Estimates for ideal, clean interfaces

crystal & method & remark & interface separation energy [J/m2] \\
\hline
Nb$_{3}$Te(111) on a FeP$_{2}$(010) substrate & ML-predicted r2SCAN+rVV10 & this method failed a lab check: work of separation & 3.23 \\
Ti$_{5}$Te$_{4}$(110) on a ZrGe(001) substrate & ML-predicted r2SCAN+rVV10 & - & 1.32 \\
AlB2-type YSi$_{2}$(10$\bar{1}$1) on a V$_{2}$MoO$_{8}$(010) substrate & ML-predicted r2SCAN+rVV10 & this method failed a lab check: work of separation & 2.08 \\
LiF(100) on a Cu$_{2}$ZnGeTe$_{4}$(001) substrate & ML-predicted r2SCAN+rVV10 & - & 0.25 \\
PdAs$_{2}$(110) on a hexagonal C(0001) substrate & ML-predicted r2SCAN+rVV10 & - & 0.31 \\
I-4 Ni3P(100) on I4/mcm KN3(001) & ML-predicted r2SCAN+rVV10 & this method failed a lab check: work of separation & 0.8 \\
Ti$_{5}$Se$_{4}$(100) on an Yb(111) substrate & ML-predicted r2SCAN+rVV10 & - & 1.31 \\
I41md NbAs(103) on Fm-3m ZrO2(110) & ML-predicted r2SCAN+rVV10 & this method failed a lab check: work of separation & 1.23 \\
TiW(100) [bcc (100)] on a MgF$_{2}$(110) substrate & ML-predicted r2SCAN+rVV10 & this method failed a lab check: work of separation & 0.97 \\
I4/mcm Hf2Ge(101) on I4/mmm CaO2(001) & ML-predicted r2SCAN+rVV10 & this method failed a lab check: work of separation & 8.22 \\
P4mm PbTiO3(100) on Pnma YCuS2(100) & ML-predicted r2SCAN+rVV10 & - & 1.15 \\
SrMg(111) on a Zr(0001) substrate & ML-predicted r2SCAN+rVV10 & - & 1.97 \\
Ga(001) on an In$_{2}$Ge$_{2}$O$_{7}$(010) substrate & ML-predicted r2SCAN+rVV10 & this method failed a lab check: work of separation & 1.53 \\
Fd-3m PrPt2(110) on I4/mmm OsAl2(101) & ML-predicted r2SCAN+rVV10 & this method failed a lab check: work of separation & 3.47 \\
Y$_{2}$Ge$_{2}$O$_{7}$(001) on an AuBr(001) substrate & ML-predicted r2SCAN+rVV10 & - & 0.28 \\
AlB2-type YSi$_{2}$(10$\bar{1}$1) on a Mg(0001) substrate & ML-predicted r2SCAN+rVV10 & - & 1.45 \\
I4/mmm Pt2Si(101) on C2/m Y2Si2O7(110) & ML-predicted r2SCAN+rVV10 & this method failed a lab check: work of separation & 0.9 \\
P63/m Ti3Se4(10-10) on P4/nmm BiOCl(001) & ML-predicted r2SCAN+rVV10 & this method failed a lab check: work of separation & 0.74 \\
I4/mmm ZrH2(112) on P-3m1 PtTe2(0001) & ML-predicted r2SCAN+rVV10 & - & 1.34 \\
PrHg(110) on a ScSe(100) substrate & ML-predicted r2SCAN+rVV10 & - & 1.1 \\
ThN(100) on a NbSb$_{2}$(10$\bar{1}$) substrate & ML-predicted r2SCAN+rVV10 & - & 1.74 \\
Pt(111) on a Na$_{2}$Te(111) substrate & ML-predicted r2SCAN+rVV10 & this method failed a lab check: work of separation & 1.07 \\
PtTe$_{2}$(0001) on a CdBr$_{2}$(0001) [4H polytype] substrate & ML-predicted r2SCAN+rVV10 & this method failed a lab check: work of separation & 0.27 \\
LaRh(010) on a Ta(111) substrate & ML-predicted r2SCAN+rVV10 & - & 2.7 \\
Pt$_{6}$Si$_{5}$(001) on a Mo$_{2}$GaC(10$\bar{1}$2) substrate & ML-predicted r2SCAN+rVV10 & - & 2.86 \\
Ni$_{2}$B(101) on an In(101) substrate & ML-predicted r2SCAN+rVV10 & - & 2.67 \\
Pnma PtSi(011) on P63/mmc WSe2(0001) & ML-predicted r2SCAN+rVV10 & this method failed a lab check: work of separation & 0.57 \\
BaNbO$_{3}$(100) on an YGe$_{3}$(001) substrate & ML-predicted r2SCAN+rVV10 & - & 1.58 \\
FeCo(110) on a MgTe$_{2}$(110) substrate & ML-predicted r2SCAN+rVV10 & this method failed a lab check: work of separation & 1.79 \\
Pm-3m ScPd3(111) on P4/mmm CoPt(001) & ML-predicted r2SCAN+rVV10 & - & 3.51 \\
NaN$_{3}$(11$\bar{2}$0) on a cubic PbTiO$_{3}$(100) substrate & ML-predicted r2SCAN+rVV10 & - & 0.83 \\
P-62m NaO(10-10) on F-43m GaSb(110) & ML-predicted r2SCAN+rVV10 & - & 1.19 \\